InTbTe3 (space group #36), interstitial Te; ML-r²SCAN+rVV10 with HSE06 band edges (remark: further charges may be stable; 4f levels left out); transition level above valence band (+1/0): 0.18 eV
MgHg3Se4 (space group P-43m), Ga on Mg's site; ML-HSE06 (remark: further charges may be stable); transition level above valence band (+1/0): 0.76 eV
GeLi4O4 (space group #63), Ge-site vacancy; ML-r²SCAN with HSE06 band edges (remark: further charges may be stable); transition level above valence band (+1/0): 1.88 eV
Al2S4Zn (space group #62), S antisite on the Zn site; ML-HSE06 (remark: further charges may be stable); transition level above valence band (+1/0): 0.97 eV
Cd2ClHHgO3 (space group #12), O-site vacancy; ML-r²SCAN+rVV10 with HSE06 band edges (remark: further charges may be stable); transition level above valence band (+1/0): 1.49 eV
GeO4Sr2 (space group #14), substitutional N impurity at the O site; ML-r²SCAN with HSE06 band edges (remark: further charges may be stable); transition level above valence band (+1/0): 2.12 eV
AgCaF3 (space group #161), Ag-site vacancy; ML-HSE06 (remark: further charges may be stable); transition level above valence band (+1/0): 0.34 eV
LiMoO4Rb (space group #9), substitutional Mg impurity at the Li site; ML-r²SCAN with HSE06 band edges (remark: further charges may be stable); transition level above valence band (+1/0): 4.89 eV
P2Zn (space group #96), substitutional O impurity at the P site; ML-DD-RSH-CAM (remark: further charges may be stable); transition level above valence band (+1/0): 1.15 eV
Cd2HgO3 (space group #166), H interstitial; ML-HSE06 (remark: further charges may be stable); transition level above valence band (+1/0): 1.33 eV
MoNd2O12Te3 (space group #62), substitutional Zr impurity at the Nd site; ML-r²SCAN with HSE06 band edges (remark: further charges may be stable; 4f levels left out); transition level above valence band (+1/0): 3.02 eV
BaF6GaIn (space group #156), substitutional Sn impurity at the Ga site; ML-r²SCAN with HSE06 band edges (remark: further charges may be stable); transition level above valence band (+1/0): 2.38 eV
BaFe3N3O3Ra2 (space group #2), Fe antisite on the Ra site; ML-HSE06 (remark: further charges may be stable); transition level above valence band (+1/0): 0.74 eV
Cs2O9P2U (space group #59), H interstitial; ML-r²SCAN with HSE06 band edges (remark: further charges may be stable); transition level above valence band (+1/0): 2.98 eV
Cu2CdGeTe2S2 (space group C2), V on Ge's site; ML-HSE06 (remark: further charges may be stable); transition level above valence band (+1/0): 0.01 eV
Ag2ErSe4Tb (space group #35), substitutional Tm impurity at the Ag site; ML-r²SCAN with HSE06 band edges (remark: further charges may be stable; 4f levels left out); transition level above valence band (+1/0): 1.70 eV
SrGeO3 (space group Pnma), F on O's site; ML-HSE06 (remark: further charges may be stable); transition level above valence band (+1/0): 3.34 eV
ZnGa2ZrN4 (space group Pc), Zn on N's site; ML-r²SCAN with HSE06 band edges (remark: further charges may be stable); transition level above valence band (+1/0): 2.50 eV
SrCd3PdSe6O6 (space group Pmn21), In on Cd's site; ML-HSE06 (remark: further charges may be stable); transition level above valence band (+1/0): 1.70 eV
SZn (space group #186), substitutional Ni impurity at the Zn site; ML-r²SCAN+rVV10 with HSE06 band edges (remark: further charges may be stable); transition level above valence band (+1/0): 0.37 eV
BeTe (space group F-43m), Li on Be's site; ML-r²SCAN+rVV10 with HSE06 band edges (remark: further charges may be stable); transition level above valence band (+1/0): 0.01 eV
BaZnO2 (space group P3121), La on Ba's site; ML-HSE06 (remark: further charges may be stable); transition level above valence band (+1/0): 3.94 eV
Ga4GeO8 (space group C2/m), Ga on Ge's site; ML-DD-RSH-CAM (remark: further charges may be stable); transition level above valence band (+1/0): 1.57 eV
F6NbZn (space group #62), Nb-site vacancy; ML-HSE06 (remark: further charges may be stable); transition level above valence band (+1/0): 0.50 eV
olivine-type AsCdLiO4, interstitial Li; ML-HSE06 (remark: further charges may be stable); transition level above valence band (+1/0): 4.09 eV
Cu2MgO4 (space group #88), substitutional Al impurity at the Mg site; ML-r²SCAN with HSE06 band edges (remark: further charges may be stable); transition level above valence band (+1/0): 2.06 eV
Sr6Pd5O15 (space group C2), Cl on O's site; ML-DD-RSH-CAM (remark: further charges may be stable); transition level above valence band (+1/0): 1.67 eV
F2O3TeZn2 (space group #62), substitutional Li impurity at the Zn site; ML-r²SCAN with HSE06 band edges (remark: further charges may be stable); transition level above valence band (+1/0): 0.56 eV
AuPO4 (space group P-1), Ba on Au's site; ML-HSE06 (remark: further charges may be stable); transition level above valence band (+1/0): 0.55 eV
BiBrCaO2 (space group #63), substitutional Pb impurity at the Bi site; ML-DD-RSH-CAM (remark: further charges may be stable); transition level above valence band (+1/0): 1.07 eV
Ba6O18Sm6SrZr (space group #31), Sm-site vacancy; ML-r²SCAN with HSE06 band edges (remark: further charges may be stable; 4f levels left out); transition level above valence band (+1/0): 0.84 eV
Ba3O6Y2 (space group #139), substitutional Bi impurity at the Y site; ML-r²SCAN with HSE06 band edges (remark: further charges may be stable); transition level above valence band (+1/0): 1.42 eV